Crystal; Functional; Remark; ΔEf [eV/atom]
a-Ge46Si12Se31Te11; ML-r2SCAN+D3; a learned potential made the glass; -0.04
amorphous As40Si12Ga6Te42; ML-r2SCAN+D3; a learned potential made the glass; 0.04
amorphous As4Si5Te68Ga23; ML-r2SCAN+D3; a learned potential made the glass; -0.12
amorphous 81.8MgO–13.6Al2O3–2.3TiO2–2.3SiO2 (mol%); ML-r²SCAN; a learned potential made the glass; -2.89
amorphous 88.5MgO–4.2Al2O3–7.3SrO (mol%); ML-r²SCAN; a learned potential made the glass; -2.77
amorphous 77TiO2–23SiO2 (mol%); ML-r²SCAN; a learned potential made the glass; -2.86
a-Si0.53Y0.47O1.135N0.42; ML-r²SCAN; a learned potential made the glass; -2.81
amorphous Sb22As4Se66Te8; ML-r2SCAN+D3; a learned potential made the glass; -0.05
a-Se37Sb6Si17S40; ML-r2SCAN+D3; a learned potential made the glass; -0.30
amorphous Ge25Si10Te35Se30; ML-r2SCAN+D3; a learned potential made the glass; -0.09
amorphous Si96Sr4 oxynitride with 23% N; ML-r²SCAN; a learned potential made the glass; -2.41
amorphous Ge36Se17Te47; ML-r2SCAN+D3; a learned potential made the glass; 0.00
a-As16Sb15Se69; ML-r2SCAN+D3; a learned potential made the glass; -0.04
a-Sb15Ga12Se38Te35; ML-r2SCAN+D3; a learned potential made the glass; -0.17
amorphous 37.4Sc2O3–25.2Al2O3–37.4SiO2 (mol%); ML-r²SCAN; a learned potential made the glass; -3.32
amorphous Si82Ti18 oxide; ML-r²SCAN; a learned potential made the glass; -2.94